# Surrogate-model predictions for materials that may not exist

[ML-r2SCAN+rVV10 with HSE06 band edges] Pnma Ir2Si(001) on Pnma NdRhO3(001) (remark: this method failed a lab check; 4f levels left out): electron barrier = 0.95 eV
[ML-r²SCAN] tetragonal Sr₃Ga₂O₆ in #139, at 300 kelvin: isotopically pure lattice thermal conductivity = 5.6 W/(m K)
[ML-HSE06] hexagonal TaW₃O₈ in #187: predicted band gap = 0.10 eV
[ML-r²SCAN] amorphous Mg₀.₅₉Sn₀.₃₁Si₀.₁O₁.₄₁ (remark: a learned potential made the glass): static dielectric constant = 11.5
[an ML model of a dielectric-dependent hybrid+SOC] KTa₀.₇₅Nb₀.₂₅O₃–PbSnO₃ heterointerface, (001) orientation, at the in-plane lattice constant of BaSnO₃ (remark: this method failed a lab check): hole barrier from the first layer into the second = -0.28 eV
[ML-r2SCAN+rVV10] amorphous Hf₀.₇₇B₀.₂₃OxNy (N/(N+O) = 0.36) (remark: a learned potential made the glass): Young's modulus = 148 GPa
[ML-r²SCAN] MoSi2 on N-terminated diamond(111): interface energy = 5.07 J/m²
[ML-r2SCAN+rVV10] rhombohedral Y₆In₆Ga₂S₂₁ in #160, at 300 kelvin: isotopically pure lattice thermal conductivity = 1.94 W/(m K)
[ML-r2SCAN+rVV10] amorphous S28Ge5Te67 (remark: a learned potential made the glass): formation energy = 0.08 eV/atom
[ML-r2SCAN+rVV10] Cmcm VB(010) on P21/m Ta2Se3(10-1), fit 2 (remark: this method failed a lab check): work of separation = 2.07 J/m²
[ML-r2SCAN+rVV10 with HSE06 band edges] ZnTe(110)/As₂S₃(010) stack: valence offset (film less substrate) = 1.10 eV
[ML-r2SCAN+rVV10] F-43m ScPtSb(110) on F-43m GaAs(111)B, fit 2 (remark: this method failed a lab check): work of separation = 1.56 J/m²